Estimates, from a fitted model

Table. ML-estimated band gap [electron volts].
Ga0.6In0.4As0.28Sb0.72: 0.44
Ca2VAs3: 0.61
AuBr18Cs2NaSe3: 1.89
Sr0.2Ba0.8RuO3: 0.25
Gd2.94Nd0.06Si2S8Br: 3.04
Li3EuMnN3: 1.04
GdSc3V4O12: 1.50
Li2ZrF2(SeO3)2: 4.83
Bi2TeMoO6: 1.91
Bi1.8As0.2Te3: 0.19
Mg1.2Mn0.8O2: 4.51
Na0.8Rb0.2InSe2: 2.56
CdSe0.94S0.06: 1.74
CdSiAg2S4: 2.72
La1.94Ca0.06CuO4: 2.00
Pd(SnO2)2 (P42/mbc): 1.85
GdSeI: 2.96
Ba0.019Eu0.931Zn2P2: 1.26
EuCu2GeS3.6O0.4: 2.21
Lu4Zr3O12: 5.17
CsPb0.9Sn0.1I3 (Pnma): 1.67
CsEu2Ta3O10: 2.19
Cs0.3Rb0.7SnI3: 1.49
ZnPS2.94Te0.06: 3.18
Cd0.97Tl0.03S: 2.43
K2Ba2YAlTe6: 2.07
Na3MnSb0.7Yb0.3Se4: 1.54
TiCo0.68Ni0.32O3: 2.21
CaBaGeSe4 (Ama2): 2.48
Cs2Cd2(SO4)3: 5.22
ZnGa2O3.92N0.08: 4.36
Na2S6SiY2: 3.39